Machine-learning estimates for possibly hypothetical materials.

compound & symmetry & case & functional & remark & result \\
\hline
Cl1 H6 Li1 O6 Sc2 & P6$_{3}$/mcm & - & ML-r²SCAN+rVV10 shifted to the HSE06 gap & - & Abbe number V$_{d}$ 50.7 \\
Au2 Cu1 S4 Ta1 & P$\bar{4}$2m & - & ML-HSE06 & - & sub-bandgap reflectance 0.168 \\
Tl6Fe3Bi2SbP12O48 & P3m1 & - & ML-r²SCAN+U & - & spontaneous magnetization 0.057 T \\
Na3 Sb3 Si1 & P2$_{1}$/c & - & ML-r²SCAN+rVV10 & - & predicted smallest valence-to-conduction band separation at the same k-point 0.95 eV \\
amorphous Sb18Se82 & - & - & ML-r²SCAN+rVV10 & a learned potential made the glass & average coordination number 2.2 \\
Au1 Mg1 O4 V1 & Cmcm & Au on the Mg site (Au$_{Mg}$), at the allowed chemical potentials that minimize its formation energy & ML-r²SCAN with HSE06 band edges & further charges may be stable & E$_{f}$(q = 0, E$_{F}$ = E$_{VBM}$) 1.15 eV \\
AgYP2O7 & P-42m & - & ML-r²SCAN shifted to the HSE06 gap & - & predicted absorption edge offset above E$_{g}$ 1.118 eV \\
Rb2PtI3Cl & P1 & - & ML-r²SCAN+rVV10 shifted to the HSE06 gap & - & birefringence in the long-wavelength limit 0.31 \\
Al1 Ge2 La10 Zr5 & P4/mmm & - & ML-r2SCAN & - & single-crystal elastic constant C33 75 GPa \\
Bi2 Mg1 Se4 & R$\bar{3}$m & Ni substitutional on Mg (NiMg), at the allowed chemical potentials that minimize its formation energy & ML-r²SCAN+rVV10 with HSE06 band edges & further charges may be stable & E$_{f}$(q = -1, E$_{F}$ = E$_{VBM}$) 1.36 eV \\
C1 F1 Mg1 O3 Rb1 & P$\bar{6}$c2 & - & ML-r²SCAN+U and HSE06 & - & square of the maximum thickness-mode electromechanical coupling factor 0.05 % \\
Ca12 Ga16 Ge6 Pd9 & Cmmm & - & ML-r2SCAN & - & spectral width of the hyperbolic regime 0.000 eV \\
Ge53 Sn5 Te7 & P2$_{1}$2$_{1}$2 & - & ML-r2SCAN & - & mean atomic volume 25.3 Å³ per atom \\
Cs2 La1 Se4 Y1 & P2/m & - & ML-r²SCAN+rVV10 shifted to the HSE06 gap & - & n at 589 nm 2.38 \\
Ba1 O6 Pd1 Pt1 & P312 & - & ML-r2SCAN & - & m* of holes parallel to the (001) plane 3.3 m_0 \\
F5 Ni1 Sc1 & P6$_{3}$/m & - & ML-r2SCAN & - & phonon contribution to the Helmholtz free energy (T = 1000 K) -266 meV per atom \\